Please note that all values here are machine-learned estimates of the indicated method's results, not actual calculations or measurements. Some random noise has been added.

Property: pair stabilization energy (energy saved by combining two neutral defects into a neutral complex); system: Au occupying one W site as a nearest neighbour of substitutional Si on the W site in bulk 2H-WSe2; ML-HSE06 value: 0.87 eV.
The ML-HSE06 result for the binding energy (neutral pair relative to its separate neutral parts, positive if bound) of Y at a site normally held by B next to a single Zn interstitial in zinc-blende BAs is 1.5 eV.
Next is bulk 2H-MoS2 containing one S atom in an interstitial position and Bi occupying one S site as nearest neighbours, where ML-HSE06 puts the pair binding strength (energy by which the neutral pair lies below its separate neutral constituents) at about 0.3 eV.
The entry for the 1NN complex of the Sn-on-Al substitution with a single Mo interstitial in α-Al2O3 records the ML-HSE06 pair binding energy (energy of the isolated neutral defects minus that of the neutral pair) as 0.2 eV.
Density functional theory with ML-HSE06 puts the binding energy (drop in energy from two distant neutral defects to one neutral pair) for interstitial Au with the Ti_i defect as its nearest neighbour in AlN at 2.3 eV.
Density functional theory with ML-HSE06 puts the neutral binding energy (referenced to the two isolated neutral defects, positive if pairing is favoured) for the 1NN complex of substitutional As on the Sc site with a single Li interstitial in Sc2O3 at 1.1 eV.
Property: pair binding strength (energy by which the neutral pair lies below its separate neutral constituents); system: the 1NN complex of Bi occupying one N site with the Ba_Si substitutional defect in Si3N4 (P63/m); ML-HSE06 value: 2.7 eV.
For interstitial N in the first coordination shell of As substituting for N in bulk hexagonal BN (remark: all defects neutral), we find the ML-HSE06 defect-defect binding energy to be about 3.2 eV.
Within the ML-HSE06 approximation, the pair binding energy (neutral charge states, negative if unbound) for bulk 2H-WSe2 with a single Cl interstitial sitting right next to Fe at a site normally held by W takes the value 1.5 eV.
With the ML-HSE06 functional, the pair stabilization energy (energy saved by combining two neutral defects into a neutral complex) for one Zr atom in an interstitial position next to the Ni_i defect in WS2 (P63/mmc) works out to 0.06 eV.
Note on zinc-blende InP with one Pt atom in an interstitial position sitting right next to Mg occupying one In site: neutral-state binding energy with ML-HSE06 is about 1.53 eV.
